Neural-network predictions

| compound | functional | Φ_Bn [eV] |
|---|---|---|
| Ni (111) in contact with bixbyite-type Y₂O₃ (110) | ML-r2SCAN+rVV10 with HSE06 band edges | 2.45 |